ML estimates for possibly hypothetical materials:

Q: What does ML-GGA-PBEsol give for LaPdAgSi2 in I-4m2?
A: The bulk resistivity at room temperature is 13.4 micro-ohm cm.